Estimated by a model fitted to DFT

* sapphire (aluminium oxide), C_O–V_Al: estimated hybrid DFT (HSE06) (remark: shallow levels aren't counted) (−/3−) charge transition level above the VBM 4.65 eV
* diamond-cubic Ge (Fd-3m), Pt on Ge's site next to S on Ge's site: ML-hybrid DFT (HSE06) (remark: shallow levels aren't counted) (2+/+) charge transition level above the VBM 0.08 eV
* anatase titania (I41/amd, No. 141), Si_O–Si_Ti: ML-hybrid DFT (HSE06) (remark: shallow levels aren't counted) (4+/2+) charge transition level above the VBM 2.96 eV
* beta-gallia (C2/m, No. 12), Hf_Ga–C_i: ML-predicted hybrid DFT (HSE06) (remark: shallow levels aren't counted) (3+/2+) charge transition level above the VBM 1.92 eV
* 4H-carborundum, Au_Si–V_C: ML-predicted hybrid DFT (HSE06) (remark: shallow levels aren't counted) (−/2−) charge transition level above the VBM 2.7 eV
* bixbyite indium sesquioxide (Ia-3, No. 206), C_O–V_In: ML-hybrid DFT (HSE06) (remark: shallow levels aren't counted) (3+/2+) charge transition level above the VBM 2.21 eV
* tetragonal germanium oxide, Mg_Ge–Se_O: estimated hybrid DFT (HSE06) (remark: shallow levels aren't counted) (+/0) charge transition level above the VBM 1.44 eV
* wurtzite aluminium nitride, Sb_Al–Y_Al: ML-hybrid DFT (HSE06) (remark: shallow levels aren't counted) (2+/0) charge transition level above the VBM 3.53 eV
* cubic zinc(II) sulfide, Cl_S–Ga_Zn: ML-predicted hybrid DFT (HSE06) (remark: shallow levels aren't counted) (2+/0) charge transition level above the VBM 2.32 eV
* wurtzite GaN (P63mc), N on Ga's site next to P on N's site: surrogate hybrid DFT (HSE06) (remark: shallow levels aren't counted) (2+/+) charge transition level above the VBM 0.83 eV
* rutile stannic oxide (P42/mnm, No. 136), Na_Sn–P_O: surrogate hybrid DFT (HSE06) (remark: shallow levels aren't counted) (4+/2+) charge transition level above the VBM 1.34 eV
* monoclinic zirconium oxide (P21/c, No. 14), La_Zr–O_i: ML-predicted hybrid DFT (HSE06) (remark: shallow levels aren't counted) (−/3−) charge transition level above the VBM 2.65 eV